Estimates, from a fitted model

For each compound: ML-estimated energy of formation [eV atom⁻¹]; ML-estimated Debye temperature [K]
LiSi₂W = -0.28 462
NiGeTe3 = -0.19 185
Pnma ErGaO3 = -3.14 510
In₀.₁₈Ga₀.₈₂N = -0.59 562
hexagonal MgGe₅ (P6/mmm, No. 191) = -0.02 328
MgSn = -0.20 224
Hf₀.₈₃Zr₀.₁₇Au₂ = -0.61 208
C₈SeOF₈ = -0.94 201
Sr₅Ge₈O₂₁ = -2.45 484
Ga₄C₃ = 0.16 522
CsCu2O2 = -1.06 209
Na₃MgH₅ = -0.28 543
W3Si2 = -0.20 451
NdO₃ = -2.39 364
Ce6Dy2SeO11 = -3.76 351
Sr₂Ru₅N₉ = -0.18 414
I4/mmm DyGe2Mn2 = -0.55 335
ZrH₄ = -0.33 572
AgNC2 = 0.53 189
P2/c Al2CCl8 = -1.32 160
LaSeCl = -2.50 261
orthorhombic CsAgTe₄ (P2₁2₁2₁, No. 19) = -0.38 126
P4/nmm LaGaTe = -1.24 232
RbAlGa₂H₂N₄ = -0.69 454